Ta2BeReC2 in P4mm | ML-r2SCAN meta-GGA | plasmonic figure of merit −ε′/ε″ at 633 nm 0.0
Ta2Nb4Ba in R-3m | ML-r2SCAN meta-GGA | plasmonic figure of merit −ε′/ε″ at 633 nm 0.2
LaCa2MgAg4 in R-3m | ML-r2SCAN meta-GGA | plasmonic figure of merit −ε′/ε″ at 633 nm 0.9
ScCuAg in Cmcm | ML-r2SCAN meta-GGA | plasmonic figure of merit −ε′/ε″ at 633 nm 0.0
Al4AgPd3 in Pmm2 | ML-r2SCAN meta-GGA | plasmonic figure of merit −ε′/ε″ at 633 nm 0.3
Mg3Mn in P42/mnm | ML-r2SCAN meta-GGA | plasmonic figure of merit −ε′/ε″ at 633 nm 1.0
Y2Pt4FeAl3 in P-4m2 | ML-r2SCAN meta-GGA | plasmonic figure of merit −ε′/ε″ at 633 nm 0.3
CoPd2Pt in P63/mmc | ML-r2SCAN meta-GGA | plasmonic figure of merit −ε′/ε″ at 633 nm 0.6
Ni4AlSi in Pmc2_1 | ML-r2SCAN meta-GGA | plasmonic figure of merit −ε′/ε″ at 633 nm 0.3
CaLa2O2 in I4/mmm | ML-r2SCAN+rVV10 | plasmonic figure of merit −ε′/ε″ at 633 nm 0.4
Ca6Ag5Mg in Immm | ML-r2SCAN meta-GGA | plasmonic figure of merit −ε′/ε″ at 633 nm 0.9
Zr5Al in Cmmm | ML-r2SCAN meta-GGA | plasmonic figure of merit −ε′/ε″ at 633 nm 0.2